These calculated values have been blurred a little, so none is exact.

The approximate hybrid DFT (HSE06) number for the metastable (-1/-2) level's depth below the conduction band minimum of Sc on Hf's site next to Sn on Hf's site in monoclinic HfO2 (P21/c) is about 0.6 eV.
The approximate hybrid DFT (HSE06) prediction for the metastable (-3/-4) level's depth below the conduction band minimum of Si on N's site next to Si on N's site in β-Si3N4 (P63/m) (remark: Si_N–Si_N(-4) may not be converged; some electrons of Si_N–Si_N(-4) may be the host's own) is 1.01 eV.
For reference, the approximate hybrid DFT (HSE06) metastable (0/-1) level's depth below the conduction band minimum for Si on C's site next to interstitial H in 4H-SiC (P63mc) is 1.7 eV.
Modelling a H–H defect pair (H_i–H_i) in rhombohedral lanthanum aluminium oxide with approximate hybrid DFT (HSE06), one finds that the metastable donor ionization energy (+1/0) is about 2.8 eV.
The predicted metastable (+4/+3) level's depth below the conduction band minimum for N on O's site next to W on Hf's site in HfZrO4 (Pc, an ordered alloy) (remark: a level of N_O–W_Hf may be missing), using approximate hybrid DFT (HSE06), is about 4.6 eV.
The approximate hybrid DFT (HSE06) data give the metastable (-4/-5) level's depth below the conduction band minimum for Ti on Hf's site next to interstitial H in HfO2 (Pca21) as about 0.1 eV.
Q: What is the approximate hybrid DFT (HSE06) metastable (0/-1) level's depth below the conduction band minimum for a Ti–H defect pair (Ti_Hf–H_i) in monoclinic hafnium(IV) oxide? A: 1.32 eV.
Applied to an Al–vacancy defect pair (Al_Zn–V_Zn) in monoclinic indium gallium zinc oxide (P2/m, no. 10, atomically ordered alloy), approximate hybrid DFT (HSE06) gives the metastable donor ionization energy (+1/0) as 1.5 eV.
Method: approximate hybrid DFT (HSE06); property: metastable (-3/-4) level's depth below the conduction band minimum; structure: an O–O defect pair (O_i–O_i) in cubic yttrium sesquioxide (Ia-3, no. 206) (remark: O_i–O_i(-4) is lower with its parts further apart); value: 3.57 eV.
In this work, the metastable (+2/+1) level's depth below the conduction band minimum for a Ta–N defect pair (Ta_Hf–N_i) in monoclinic hafnium(IV) oxide (P21/c, no. 14) (remark: Ta_Hf–N_i can rearrange into a lower defect) at the approximate hybrid DFT (HSE06) level is 3.59 eV.
The approximate hybrid DFT (HSE06) prediction for the metastable (+2/+1) level's depth below the conduction band minimum of C on N's site next to interstitial H in beta-Si3N4 (P63/m) is 5.5 eV.
